Surrogate-model predictions

Interstitial As diffusion in bixbyite In₂O₃ (q = +1) was studied in estimated r²SCAN, where its migration barrier equals 1.24 eV.
Within estimated HSE, Li on In's site next to Li on In's site in zinc-blende InP [F-43m] (remark: shallow levels aren't counted) is found to have a (-2/-3) triple acceptor level above the valence band of 0.86 eV.
The O interstitial adjacent to the H interstitial in α-GaN was studied in ML-HSE, where its association energy (energy released on pairing) for Fermi energy at mid-gap equals 0.94 eV.
S at the O position adjacent to N at the O position in HfO₂ [Pca2₁] was studied in ML-predicted HSE (remark: shallow levels aren't counted), where its (+3/+1) transition level above the valence band equals 1.94 eV.
Within ML-HSE, the Cu interstitial adjacent to C at the N position in cubic BN is found to have an association energy (energy released on pairing) for Fermi energy at the conduction band edge of 0.01 eV.
Within ML-HSE, the vanadium interstitial adjacent to the C interstitial in Si₂N₂O [Cmc2₁] is found to have an association energy (energy released on pairing) for (Cᵢ–vanadiumᵢ) (q = -1) formed from Cᵢ (q = -1) + vanadiumᵢ (q = 0) of 3.32 eV.
Vacancy-mediated S diffusion on the Te sublattice in zinc-blende ZnTe (q = +2) was studied in surrogate HSE, where its migration barrier equals 1.44 eV.
As on B's site next to interstitial Cr in cubic BAs [F-43m] was studied in ML-predicted HSE, where its association energy (energy released on pairing) for (As(B)–Crᵢ) (q = 0) formed from As(B) (q = 0) + Crᵢ (q = 0) equals 0.88 eV.
Within ML-estimated r²SCAN, interstitial Zr diffusion in wurtzite BeO (q = +4) is found to have a migration barrier of 2.79 eV.
As on Ti's site next to interstitial H in anatase TiO2 [I41/amd] was studied in ML-estimated HSE, where its association energy (energy released on pairing) for (As(Ti)–Hᵢ) (q = +2) formed from As(Ti) (q = +1) + Hᵢ (q = +1) equals 0.1 eV.
Y at the Sn position adjacent to Sb at the Sn position in α-SnO was studied in surrogate HSE, where its association energy (energy released on pairing) for (Sb(Sn)–Y(Sn)) (q = +2) formed from Sb(Sn) (q = +1) + Y(Sn) (q = +1) equals -0.17 eV.
In on Y's site next to O on Y's site in cubic Y2O3 [Ia-3] was studied in ML-HSE (remark: shallow levels aren't counted), where its (-1/-3) transition level above the valence band equals 3.99 eV.
Within estimated HSE, Sn at the C position adjacent to Ge at the Si position in 4H-SiC [P6₃mc] is found to have an association energy (energy released on pairing) for (Ge(Si)–Sn(C)) (q = +1) formed from Ge(Si) (q = 0) + Sn(C) (q = +1) of -0.07 eV.
Vacancy-mediated Sr diffusion on the Ga sublattice in zinc-blende GaSb (q = +2) was studied in ML-r²SCAN, where its migration barrier equals 2.04 eV.
Within ML-estimated HSE, the O interstitial adjacent to Zr at the Al position in 2H-AlN is found to have an association energy (energy released on pairing) for (Zr(Al)–Oᵢ) (q = +1) formed from Zr(Al) (q = +1) + Oᵢ (q = 0) of 0.61 eV.
Interstitial Hf diffusion in ordered zinc-blende In₀.₅Ga₀.₅As (q = +4) was studied in ML-estimated r²SCAN, where its migration barrier equals 1.62 eV.